{"compound": "Tl(0001)/single-layer HfS2 junction", "method": "ML-r²SCAN+rVV10", "unrelaxed work of separation [J/m²]": 0.56}
{"compound": "Ni(111)/single-layer ZrS2 junction", "method": "ML-r²SCAN+rVV10", "unrelaxed work of separation [J/m²]": 1.60}
{"compound": "monolayer WSe2 on RuO2(110)", "method": "ML-r²SCAN+rVV10", "unrelaxed work of separation [J/m²]": 0.42}
{"compound": "monolayer ZrNCl on Fe(110)", "method": "ML-r²SCAN+rVV10", "unrelaxed work of separation [J/m²]": 0.44}
{"compound": "Ca2N/single-layer SnSe2 junction", "method": "ML-r²SCAN+rVV10", "unrelaxed work of separation [J/m²]": 2.68}
{"compound": "1T-TaS2/single-layer PtTe2 junction", "method": "ML-r²SCAN+rVV10", "unrelaxed work of separation [J/m²]": 0.32}
{"compound": "Ir(111)/single-layer Bi2Te3 junction", "method": "ML-r²SCAN+rVV10", "unrelaxed work of separation [J/m²]": 1.63}
{"compound": "graphite/single-layer GeS junction", "method": "ML-r²SCAN+rVV10", "unrelaxed work of separation [J/m²]": 0.33}
{"compound": "Pd(110)/single-layer SnO junction", "method": "ML-r²SCAN+rVV10", "unrelaxed work of separation [J/m²]": 2.58}
{"compound": "Co(0001)/single-layer h-BN junction", "method": "ML-r²SCAN+rVV10", "unrelaxed work of separation [J/m²]": 0.86}
{"compound": "As(0001)/single-layer PtTe2 junction", "method": "ML-r²SCAN+rVV10", "unrelaxed work of separation [J/m²]": 0.30}
{"compound": "NiAl(110)/single-layer Sb2Te3 junction", "method": "ML-r²SCAN+rVV10", "unrelaxed work of separation [J/m²]": 1.02}
{"compound": "monolayer ZrNCl on IrO2(110)", "method": "ML-r²SCAN+rVV10", "unrelaxed work of separation [J/m²]": 0.33}
{"compound": "monolayer Sb2Te3 on Zr(0001)", "method": "ML-r²SCAN+rVV10", "unrelaxed work of separation [J/m²]": 3.86}
{"compound": "Mo(111)/single-layer Sb2Te3 junction", "method": "ML-r²SCAN+rVV10", "unrelaxed work of separation [J/m²]": 3.24}
{"compound": "Ru(10-11)/single-layer WSSe (Se side down) junction", "method": "ML-r²SCAN+rVV10", "unrelaxed work of separation [J/m²]": 1.33}